amorphous tin germanium indium tungsten oxide (Ge/(Sn+Ge+In+W) = 0.34, In/(Sn+Ge+In+W) = 0.08, W/(Sn+Ge+In+W) = 0.07) by ML-r2SCAN with HSE06's shift (remark: a learned potential made the glass; this method failed a lab check) -> estimated band gap energy by the Tauc method 3.07 eV
AlZrO$_x$ glass (Al:Zr = 94:6) by ML-r2SCAN with HSE06's shift (remark: a learned potential made the glass; this method failed a lab check) -> estimated band gap energy by the Tauc method 5.71 eV
amorphous tantalum silicon hafnium oxide (Si/(Ta+Si+Hf) = 0.39, Hf/(Ta+Si+Hf) = 0.12) by ML-r2SCAN with HSE06's shift (remark: a learned potential made the glass; this method failed a lab check) -> estimated band gap energy by the Tauc method 5.03 eV
amorphous niobium bismuth oxide (Nb₀.₈₃Bi₀.₁₇O₂.₃₃) by ML-r2SCAN with HSE06's shift (remark: a learned potential made the glass; this method failed a lab check) -> estimated band gap energy by the Tauc method 4.00 eV
amorphous S-Te-Ge (33 at.% Te and 31 at.% Ge, balance S) by ML-r2SCAN with HSE06's shift (remark: a learned potential made the glass; this method failed a lab check) -> estimated band gap energy by the Tauc method 0.89 eV
amorphous TaYSiON (21.9 at.% Ta, 11.5 at.% Y, 3.7 at.% Si, 30.2 at.% O and 32.7 at.% N) by ML-r2SCAN with HSE06's shift (remark: a learned potential made the glass; this method failed a lab check) -> estimated band gap energy by the Tauc method 3.31 eV
amorphous Sb15Ge19Mg60S6 by ML-r2SCAN with HSE06's shift (remark: a learned potential made the glass; this method failed a lab check) -> estimated band gap energy by the Tauc method 1.51 eV
amorphous silicon boron aluminum oxide (Si₀.₇₈B₀.₁₄Al₀.₀₈O₁.₈₉) by ML-r2SCAN with HSE06's shift (remark: a learned potential made the glass; this method failed a lab check) -> estimated band gap energy by the Tauc method 7.75 eV
amorphous hafnium lutetium silicon aluminum oxide (Lu/(Hf+Lu+Si+Al) = 0.21, Si/(Hf+Lu+Si+Al) = 0.17, Al/(Hf+Lu+Si+Al) = 0.11) by ML-r2SCAN with HSE06's shift (remark: a learned potential made the glass; this method failed a lab check) -> estimated band gap energy by the Tauc method 5.71 eV
amorphous boron calcium oxide (B₀.₉₇Ca₀.₀₃O₁.₄₈₅) by ML-r2SCAN with HSE06's shift (remark: a learned potential made the glass; this method failed a lab check) -> estimated band gap energy by the Tauc method 7.91 eV
amorphous Se-Te-Ge (25 at.% Te and 12 at.% Ge, balance Se) by ML-r2SCAN with HSE06's shift (remark: a learned potential made the glass; this method failed a lab check) -> estimated band gap energy by the Tauc method 1.11 eV
amorphous Si-Se (44 at.% Se, balance Si) by ML-r2SCAN with HSE06's shift (remark: a learned potential made the glass; this method failed a lab check) -> estimated band gap energy by the Tauc method 1.84 eV
amorphous Ge-Te-P-Se (34 at.% Te, 17 at.% P and 6 at.% Se, balance Ge) by ML-r2SCAN with HSE06's shift (remark: a learned potential made the glass; this method failed a lab check) -> estimated band gap energy by the Tauc method 0.36 eV
Ag-Ge-Sb glass (18 at.% Ge and 6 at.% Sb, balance Ag) by ML-r2SCAN with HSE06's shift (remark: a learned potential made the glass; this method failed a lab check) -> estimated band gap energy by the Tauc method 1.69 eV
amorphous SiYMgAlON (16.6 at.% Si, 10.1 at.% Y, 7.3 at.% Mg, 6.5 at.% Al, 47.6 at.% O and 11.9 at.% N) by ML-r2SCAN with HSE06's shift (remark: a learned potential made the glass; this method failed a lab check) -> estimated band gap energy by the Tauc method 5.03 eV
amorphous AlTiScON (27.3 at.% Al, 11.3 at.% Ti, 4.8 at.% Sc, 28.3 at.% O and 28.3 at.% N) by ML-r2SCAN with HSE06's shift (remark: a learned potential made the glass; this method failed a lab check) -> estimated band gap energy by the Tauc method 3.46 eV